Machine-learning estimates, not calculations

## beta-silicon nitride, Ti-for-Si substitution adjacent to vanadium at an interstitial site
ML-estimated DFT-HSE06 results
binding energy (positive if they attract) (Ti_Si(0) + vanadium_i(+1) → Ti_Si–vanadium_i(+1)): 0.92 eV

## wurtzite ZnO, complex of substitutional Nb on the Zn site and an interstitial Li atom at nearest-neighbour separation
ML-estimated HSE06 results
binding energy of the neutral pair: -0.44 eV

## hexagonal GeO2, complex of chlorine on the oxygen site and yttrium on the germanium site
ML-estimated HSE06 results
binding energy when E_F lies at the conduction band's bottom: 1.04 eV

## α-Al2O3 in R-3c, Sn_Al-Ti_Al complex
ML-HSE06 results
energy lowering upon pairing, Sn_Al(0) + Ti_Al(0) → Sn_Al–Ti_Al(0): 0.56 eV

## bixbyite Y2O3, nearest-neighbour configuration of Zr on the Y sublattice and the Fe-on-Y substitution
estimated HSE06 results
binding energy (positive if they attract) (between neutral defects): 2.46 eV

## wurtzite GaN, Ga at an interstitial site immediately neighbouring an interstitial Li atom
estimated HSE06 results
energy gain upon Ga_i(+1) + Li_i(+1) → Ga_i–Li_i(+2): -0.11 eV

## 4H-SiC, complex of Sb at a C site and a K atom at an interstitial site
estimated HSE06 results
binding energy (positive if they attract) (Sb_C(+1) + K_i(+1) → Sb_C–K_i(+2)): -0.25 eV

## bulk hexagonal BN, one C atom in place of a host B atom next to Zr occupying one B site
ML-HSE06 results
binding energy (positive if they attract) (C_B(0) + Zr_B(0) → C_B–Zr_B(0)): 1.22 eV

## rhombohedral perovskite LaAlO3, complex of a Ge_La substitution and interstitial H
ML-predicted HSE06 results
pair binding energy (Ge_La(-1) + H_i(-1) → Ge_La–H_i(-2)): 1.33 eV

## ZB GaAs, one Be atom in an interstitial position as a nearest neighbour of substitutional Te on the As site
surrogate HSE06 results
complex binding energy for total charge +3: -0.81 eV

## monoclinic HfO2 in P21/c, 1NN complex of F occupying one O site with a single As atom replacing Hf
estimated HSE06 results
binding energy (positive if they attract) (between neutral defects): 3.04 eV

## β-Ga2O3, N_O substitutional defect directly beside one Al atom in place of a host Ga atom
ML-estimated HSE06 results
binding energy with pair and constituents neutral: -0.21 eV